According to ML-DFT (r2SCAN), cubic lanthanum rhodium gallium germanide (LaRhGa4Ge2) (space group I-43m) has a reflectivity at 650 nm of 58.8 %.
According to ML-DFT (r2SCAN), rhombohedral intermetallic La2Rh7 (space group R-3m) has a reflectivity at 650 nm of 66.6 %.
At the ML-r2SCAN+rVV10 level, monoclinic BaPuScSeS2 (space group C2) shows a reflectivity at 650 nm of 24.8 %.
At the ML-DFT (r2SCAN) level, TiMn3Pd12 (space group P4/mmm) shows a reflectivity at 650 nm of 60.8 %.
At the ML-DFT (r2SCAN) level, La2PtPd3Al4 (space group P-4m2) shows a reflectivity at 650 nm of 63.2 %.
At the ML-DFT (r2SCAN) level, tetragonal hafnium copper telluride (HfCu5Te) (space group P4/mmm) shows a reflectivity at 650 nm of 52.2 %.
At the ML-DFT (r2SCAN) level, tetragonal HfZr3Ta14Bi4Sb2 (space group I4/mmm) shows a reflectivity at 650 nm of 52.2 %.
According to ML-DFT (r2SCAN), tetragonal intermetallic Ta2Ni2Rh (space group P4/mbm) has a reflectivity at 650 nm of 49.9 %.
According to ML-DFT (r2SCAN), Zr3FePdAuZn3 (space group P-6) has a reflectivity at 650 nm of 56.7 %.
According to ML-DFT (r2SCAN), hexagonal intermetallic Zr3Zn3Ga16Ir2 (space group P6_3mc) has a reflectivity at 650 nm of 60.9 %.
At the ML-DFT (r2SCAN) level, triclinic intermetallic ZrTiZn4 (space group P-1) shows a reflectivity at 650 nm of 53.1 %.
According to ML-DFT (r2SCAN), tetragonal CaCe2Mn9Fe6Si11 (space group P4/mbm) has a reflectivity at 650 nm of 51.4 %.